Neural-network predictions for known or invented materials (not first-principles results):

tetragonal AlPPd₅ in P4/mmm, no. 123; ML-PBEsol; predicted band gap: 0.00 eV